A fitted model's guesses for possibly hypothetical materials (not calculations):

SmBSe3 (010) surface in No. 33 | ML-r2SCAN meta-GGA (remark: 4f levels left out) | estimated electronic band gap of the surface 1.88 eV
AcPSe (100) surface in No. 107 | ML-r2SCAN+rVV10 | estimated electronic band gap of the surface 0.35 eV
AgZrO2(NO3) in No. 60, (100) face | ML-r2SCAN meta-GGA | estimated electronic band gap of the surface 2.34 eV
GaSi3N5 (001) surface in No. 6 | ML-r2SCAN meta-GGA | estimated electronic band gap of the surface 2.62 eV
wesselsite (SrCuSi4O10), (001) face | ML-r2SCAN meta-GGA | estimated electronic band gap of the surface 2.01 eV
Rb2SeO4 (010) surface in No. 70 | ML-r2SCAN meta-GGA | estimated electronic band gap of the surface 4.18 eV
CrRh2Ge4S6 in Pbca, (001) surface | ML-r2SCAN meta-GGA | estimated electronic band gap of the surface 0.18 eV
ordered Si0.875Ge0.125 (110) surface in No. 220 | ML-r2SCAN meta-GGA | estimated electronic band gap of the surface 0.06 eV
orthorhombic perovskite ScYO3 (101) surface | ML-r2SCAN+rVV10 | estimated electronic band gap of the surface 3.94 eV
Cs2LiI4 (001) surface in No. 11 | ML-r2SCAN+rVV10 | estimated electronic band gap of the surface 1.56 eV
Ra3Si4P6 (100) surface in No. 11 | ML-r2SCAN+rVV10 | estimated electronic band gap of the surface 0.75 eV
ZrP2Se6 (201) surface in No. 84 | ML-r2SCAN meta-GGA | estimated electronic band gap of the surface 1.18 eV
ordered Zn0.5Cd0.5Se (113) surface in No. 38 | ML-r2SCAN+rVV10 | estimated electronic band gap of the surface 1.21 eV
YCoO3 (0001) surface in No. 167 | ML-r2SCAN meta-GGA | estimated electronic band gap of the surface 0.83 eV
Ca2ZnAs2 (110) surface in No. 72 | ML-r2SCAN+rVV10 | estimated electronic band gap of the surface 0.99 eV
CrTiMoSe6 (110) surface in No. 102 | ML-r2SCAN+U | estimated electronic band gap of the surface 0.23 eV
ordered Ga0.5Al0.5As (110) surface in No. 122 | ML-r2SCAN+rVV10 | estimated electronic band gap of the surface 1.31 eV
Cs3ZnH5 (101) surface in No. 140 | ML-r2SCAN meta-GGA | estimated electronic band gap of the surface 2.57 eV
Ni3CaNb2O9 in P-3m1, (0001) surface | ML-r2SCAN meta-GGA | estimated electronic band gap of the surface 2.51 eV
ZnZrN2 (100) surface in No. 33 | ML-r2SCAN meta-GGA | estimated electronic band gap of the surface 2.05 eV
Sr3Si2As4 (001) surface in No. 15 | ML-r2SCAN+rVV10 | estimated electronic band gap of the surface 1.15 eV
Y(OH)2F in P21/m, (100) surface | ML-r2SCAN+rVV10 | estimated electronic band gap of the surface 5.38 eV
BiAsO4 in C2/c, (11-1) surface | ML-r2SCAN meta-GGA | estimated electronic band gap of the surface 3.64 eV
BiOF (001) surface in No. 14 | ML-r2SCAN meta-GGA | estimated electronic band gap of the surface 3.71 eV